Estimates, from a fitted model

For each compound: ML-estimated average atomic volume [Å³ per atom]; ML-estimated tensile modulus [GPa]; ML-estimated point of fusion [K]; ML-estimated Debye temperature θ_D [kelvin]; ML-estimated polycrystalline bulk modulus [GPa]
Sr3LiIrS6 (strontium lithium iridium sulfide): 22.2, 68, 1518, 262, 57
Pr5Zr2Cl9: 27.9, 48.2, 1228, 230, 38
(CH3NH3)3Na2I9: 18.90, 12.0, 492, 153, 11
Cs4KNaFe2F12: 17.74, 45.2, 981, 265, 37
Nb2Sn7I8: 34.6, 28.2, 761, 136, 21
Ca2.7936Zn0.0864Fe0.09Co0.03Al2Si3O12: 10.39, 250, 1892, 794, 170
RbGeBiSe4 [P21/c, #14]: 30.6, 26.9, 872, 154, 18
Nd3AlMnS7 (neodymium aluminum manganese sulfide): 21.7, 82, 1663, 292, 64
As0.96Bi0.04B2: 12.12, 203, 1719, 563, 110
Li3AlMo2(VO7)2: 12.65, 83, 1104, 431, 59
ErV2Ge4 (erbium vanadium germanide): 16.55, 186, 1524, 379, 120
NbCo3: 12.22, 265, 1673, 460, 220
NaTa2SnO7: 12.37, 194, 1710, 438, 130
K2SH6Te10: 25.9, 19.1, 538, 150, 15
SmCd9Si2 (samarium cadmium silicide): 21.3, 73, 873, 208, 66
K2RbGdF6 (potassium rubidium gadolinium fluoride): 19.56, 41.3, 1219, 260, 34
CaH8S2As2ClO4 [P21/c, #14]: 13.66, 27.7, 558, 272, 20
WO2F2 (tungsten difluoride dioxide): 14.01, 72, 818, 271, 35
Ag3IrP7 (silver iridium phosphide): 17.73, 119, 1290, 328, 100
RbCu2BO3F2: 13.70, 65, 1112, 318, 45
CaP13O18: 15.53, 37.2, 696, 336, 22
MnGeS: 17.90, 90, 1113, 320, 59
PrSb2Sn0.25Ge0.75: 27.2, 81, 1227, 228, 63
In0.75Ga0.25S2 (indium gallium sulfide) [P-3m1, #164]: 22.9, 48.8, 1087, 236, 39